According to ML-r2SCAN, CoOsAl2 [P4/mmm] has an E_form of -0.5 eV per atom.
At the ML-r2SCAN level, the (10-10) surface of PtZn4 [P-6c2] shows an electron work function of 4.3 eV.
At the ML-HSE06 + spin-orbit coupling level, the ZnTe/Ga0.4375Al0.5625Sb heterojunction on GaSb(001) (remark: this method failed a lab check) shows a CBO (second layer − the first layer) of -0.2 eV.
According to ML-r2SCAN, Ti3Pd4In [Pmma] has a ħω_p of 2.6 eV.
According to ML-r2SCAN, tetragonal Y2DyO4I [P4/mmm] (temperature: 300 K) has a k_L (no isotope scattering) of 7 W m⁻¹ K⁻¹.
At the ML-r2SCAN level, rhombohedral LiRb3F4 [R-3c] shows an electron band mass of 0.5 m_0.
According to ML-r2SCAN, Nb6C5 on AlGaN2(000-1) has an interfacial energy of -0.1 J/m².
According to ML-r2SCAN+rVV10 with HSE06 band edges, cubic YB12(110) on top of rhombohedral BaZrO3(11-20) (remark: this method failed a lab check) has an electron barrier height of 0.9 eV.
According to ML-r2SCAN, rhombohedral Fe3PdO6 [R-3] has an E_form of -1.3 eV per atom.
According to ML-r2SCAN with HSE06 band edges, the V_O defect in monoclinic Bi3O4F [P21/c] (growth conditions giving the lowest defect formation energy) (remark: further charges may be stable) has a formation energy for E_F in the middle of the band gap of 0.4 eV.
According to ML-r2SCAN, monoclinic Ce2MgSc8 [C2/m] has a ħω_p of 1.4 eV.
At the ML-r2SCAN level, Ba2Ca6Si12AgRu3 [P-3] shows a ħω_p of 2.0 eV.
At the ML-r2SCAN level, amorphous Co75Cr16Si9 (remark: a learned potential made the glass; the modulus is about 15% above a fully relaxed glass's) shows an E of 158 GPa.
According to ML-r2SCAN, orthorhombic Ga8Si [Pmna] has a shear modulus of elasticity of 16 GPa.
According to ML-r2SCAN, hexagonal GaHf5Sb3 [P63/mcm] has an estimated bandgap energy of 0.0 eV.
According to ML-r2SCAN, orthorhombic Rh3AgCaBa [Fmmm] has an E_form of -0.2 eV per atom.